Neural-network predictions for materials that may not exist (not first-principles results)

ML-r2SCAN+rVV10 with HSE06 band edges predicts that the SrRuO3(100)/LaNbO4(110) contact (remark: this method failed a lab check) has an n-type Schottky barrier of 2.45 eV.
ML-r²SCAN gives ScAl3C3 [P63/mmc] an estimated band gap Eg of 0.29 eV.
ML-r2SCAN+rVV10 predicts that Mo3NbO11 (021) [Cm, No. 8] has a surface energy per unit area of 0.62 J/m2.
ML-r2SCAN+rVV10 predicts that amorphous In29Sb15As7Se49 (remark: a learned potential made the glass) has an energy of formation of -0.36 eV atom⁻¹.
ML-r²SCAN predicts that InBaO [P63/mmc, No. 194] has an enthalpy of formation of -1.76 eV atom⁻¹.
ML-r2SCAN+rVV10 predicts that a-Hf0.49La0.29Y0.11Mg0.11Ox (remark: a learned potential made the glass) has an E-modulus of 115 GPa.
ML-r2SCAN+rVV10 predicts that YSb(100) grown on BAs(100) (remark: this method failed a lab check) has a work of separation of 1.23 J/m2.
ML-r²SCAN gives a-P0.36In0.3Si0.23Zn0.11Ox (remark: a learned potential made the glass) a zero-frequency dielectric constant of 7.7.
ML-r2SCAN+rVV10 gives a-Ba0.55Se0.26Ti0.19 (remark: a learned potential made the glass) an energy of formation of -0.84 eV atom⁻¹.
ML-r2SCAN+rVV10 gives GaAg2PbS4 [I-42m, No. 121] an estimated band gap Eg of 0.00 eV.
ML-BEEF-vdW, on RPBE's structures predicts that PtPdSi2 (011) [P21/m, No. 11] has a H adsorption energy (BEEF-vdW) of -0.62 eV.
ML-RPBE predicts that In7Nb2N (21-31) [P-6m2, No. 187] has a *OH adsorption energy ΔE from RPBE of -0.47 eV.
ML-HSE gives Th3Se3I [P2/m, No. 10] an estimated band gap Eg of 0.00 eV.
ML-r2SCAN+rVV10 with HSE06 band edges predicts that the Zr3Te(110)/cubic GaN(110) contact (remark: this method failed a lab check) has an n-type Schottky barrier of 0.70 eV.
ML-PBEsol + SOC predicts that CaIrP [I41md] has a resistivity ρ at 300 K of 67 μΩ cm.
ML-r²SCAN predicts that SrSc4O7 [C2/c] (remark: without LO-TO splitting) has a top zone-centre optical mode of 749 cm-1.
ML-r²SCAN predicts that Ba6V10Ge3O28 [Imm2] has an enthalpy of formation of -2.73 eV atom⁻¹.
ML-r²SCAN predicts that Pt in Co at 600 K has a GB segregation free energy of -0.31 eV.
ML-r²SCAN predicts that W2Au3P5 [I4/mmm] has an average linear thermal expansion coefficient at 300 K of 8.3 ppm/K.
ML-r²SCAN predicts that SnAl4InRh6 [Pmmm, No. 47] has an enthalpy of formation of -0.89 eV atom⁻¹.
ML-r²SCAN gives the interchange of one Rh atom and one Sr atom in cubic Laves phase Rh2Sr (charge: 0) a formation energy of a close antisite pair of 3.24 eV.
ML-r²SCAN gives amorphous Si63Al21Fe16 oxynitride with 59% N (remark: a learned potential made the glass) a zero-frequency dielectric constant of 8.7.
ML-r²SCAN gives amorphous Si57Al38Ti5 oxide (remark: a learned potential made the glass) a ΔEf of -2.98 eV atom⁻¹.
ML-r2SCAN on a learned potential's paths predicts that diffusion of interstitial Ir in SnIr [P63/mmc, No. 194] (path: the easiest) has a migration barrier of 1.88 eV.
ML-r2SCAN+U gives BaMnSe2O8 [P-1, No. 2] (remark: without LO-TO splitting) a top zone-centre optical mode of 887 cm-1.
ML-r²SCAN gives Zn2PtZr [Cmcm, No. 63] a compression modulus of 142 GPa.
ML-r²SCAN gives Zn5As (010) [C2/m, No. 12] a workfunction of 4.38 eV.
ML-r²SCAN gives SnTiSr2O6 [C2/m, No. 12] a compression modulus of 176 GPa.
ML-r²SCAN predicts that Al2Ti2SnGeZrO13 [P3, No. 143] has a static dielectric constant ε0 of 20.4.
ML-r²SCAN gives Ta3LaO9 [Pnma, No. 62] an electron band mass of 1.15 m₀.
ML-r2SCAN+rVV10 with HSE06 band edges predicts that monolayer PtS2 on Rh(111) (remark: this method failed a lab check) has an n-type Schottky barrier of 1.30 eV.
ML-HSEsol predicts that NaSn(HF2)F4 [P-1] has an estimated band gap Eg of 7.83 eV.